Surrogate-model predictions

α-Al2O3 (space group R-3c), (Ni_i–Hf_Al) defect complex / surrogate HSE06 (remark: shallow levels aren't counted) / charge-state transition level (+/0) referenced to the VBM: 6.36 eV
GaN, (Va_Ga–Li_Ga) defect complex / surrogate HSE06 (remark: shallow levels aren't counted) / charge-state transition level (+/0) referenced to the VBM: 0.72 eV